However they are worded, all statements below give machine-learned estimates of the named method's results, not calculations or measurements. Some random noise has been added.

Using surrogate HSE06, we find that the pair binding energy for the first-neighbour pair formed by the N_Ge substitutional defect and one Cu atom in place of a host Si atom in SiGe, ordered as zinc blende (the real alloy is random) (remark: all defects neutral) is about 1.9 eV.
Our surrogate r2SCAN estimate of the relaxed separation work (lower of the values for leaving the impurity on the film or on the substrate) for an interface holding Zr impurities at 9.0e14 cm⁻² between Ir(001) and YVO4(100) (zircon structure) (remark: not checked against measurements) is about 1.7 J/m2.
In surrogate r2SCAN, the segregation energy (minimum dopant energy over interface sites minus its energy within the semiconductor) associated with one Pd atom in an interstitial position at the interface of Si(001) with an overlayer of Cr3Ga (remark: an idealized interface) is -2.3 eV.
Surrogate r2SCAN+rVV10 predicts the relaxed work of separation (impurity left on the energetically preferred surface) for RuSi(110) (caesium chloride structure) coated with Fe(110), with a sheet density of 1.3e15 S atoms per cm² at the boundary (remark: this method has passed no lab check, and failed one on pairs that react) to be about 1.1 J/m².
The surrogate HSE06 functional places the total vacancy-dopant binding energy for the vacancy-dopant cluster ZnN3V in germanium (remark: all defects neutral) at 5.81 eV.
For TiN(001) bonded to PtSi(011) (MnP structure) with a sheet density of 1.1e15 N atoms per cm² in between (remark: not checked against measurements), we find the surrogate r2SCAN film-substrate work of separation (including relaxation, with the impurity remaining on the surface where it is more stable) to be 0.4 J/m².
The film-substrate work of separation (including relaxation, with the impurity remaining on the surface where it is more stable) that surrogate r2SCAN+rVV10 assigns to Ni(111) deposited over 7.8e14 S atoms per square centimetre on polar orthorhombic hafnia-type ZrO2(100) (remark: this method failed a lab check: a work of adhesion's change between two substrates) is about 0.5 J/m2.
With surrogate r2SCAN+rVV10, the relaxed work of separation for a layer of CuAu(101) on a substrate of rhombohedral oxyfluoride-type YOF(0001) with 8.9 Cl atoms per square nanometre sandwiched between them (remark: this method failed a lab check: a work of adhesion's change between two substrates) is about 0.46 J/m2.
Within surrogate HSE06, the neutral binding energy (referenced to the two isolated neutral defects, positive if pairing is favoured) for zinc-blende GaSb with an extra Ta atom between lattice sites sitting right next to O on the Sb sublattice comes to about 2.9 eV.
In this work, the relaxed separation energy per unit area for W(110) deposited over 2.1 Zr atoms per square nanometre on Ti-ended Ti5Si3(0001) (Mn5Si3 structure) (remark: not checked against measurements) at the surrogate r2SCAN level is about 3.2 J/m².
Q: What is the surrogate HSE06 neutral binding energy (referenced to the two isolated neutral defects, positive if pairing is favoured) for one Li atom in an interstitial position and Zn substituting for Si in adjacent positions in the SiGe, ordered as zinc blende (the real alloy is random) lattice? A: about 1.48 eV.
Note that the surrogate r2SCAN segregation energy (negative when the best interface site is more stable than a site inside the semiconductor) for the Sb-on-Si substitution at the SiGe(110) face beneath a layer of Gd3Si5 (remark: an idealized interface) is about -1.6 eV.
This section concerns Au(111) on rutile-type SnO2(110) with 3.5 atoms of Mg per square nanometre trapped beneath the film (remark: not checked against measurements), whose work of adhesion (energy per area to part the interface into relaxed surfaces, leaving the impurity where the energy is lower) in surrogate r2SCAN is about 1.28 J/m².
With exchange and correlation described by surrogate HSE06, the pairwise binding energy for a complex of a single Sr atom replacing Ge and the F interstitial at nearest-neighbour separation in germanium (remark: all defects neutral) is 1.84 eV.
